Surrogate-model predictions

| Crystal | Case | Method | Complex binding energy (energy released on pairing) for E_F at midgap [eV] |
|---|---|---|---|
| silicon | Co–Pd defect pair (Co_{i}–Pd_{Si}) | surrogate HSE06 | 0.68 |